| compound | space group | system | method | remark | result |
|---|---|---|---|---|---|
| LiGeF₃ | R3m, rhombohedral | (011̄5) face, from the bulk band edges | ML-HSE06 | - | IP 7.56 eV |
| Zr₃Ni₂ metallic glass | - | - | ML-r²SCAN | a learned potential made the glass | ρ 7.29 g/cm^3 |
| Ca₂SnPd | P4/mmm, tetragonal | - | ML-r2SCAN+rVV10 | - | modulus of elasticity in shear 24.6 GPa |
| amorphous Sn35Ge31Zn30In4 oxide | - | - | ML-r2SCAN+rVV10 | a learned potential made the glass | formation energy E_f -1.70 eV atom⁻¹ |